ML-r2SCAN+rVV10 gives SrZnSnPo₃Te (space group Fmm2, orthorhombic) a magnetic moment of 0.000 μB per atom.
ML-r2SCAN+rVV10 predicts that Ba3ScMnS6 (space group R-3c) has a magnetic moment of 0.331 μB per atom.